{"compound": "In0.875Al0.125As–GaP0.5625Sb0.4375 heterointerface (substrate: Ge(001))", "method": "ML-HSE06 with spin–orbit coupling", "remark": "this method failed a lab check", "barrier height for electrons going from In0.875Al0.125As to GaP0.5625Sb0.4375 [eV]": 0.8}
{"compound": "(10-1) Li6YSc2BiSb2S12 surface", "space_group": "P-1, triclinic", "method": "ML-DFT (r2SCAN)", "E_surf [J m⁻²]": 0.4}
{"compound": "C4H5N3S", "space_group": "P2_1/c, monoclinic", "method": "ML-r2SCAN+rVV10", "average electron effective mass [mₑ]": 4}
{"compound": "amorphous Si10Ge2S5Te83", "method": "ML-hybrid DFT (HSE06)", "remark": "a learned potential made the glass", "predicted bandgap without tail states [eV]": 1.3}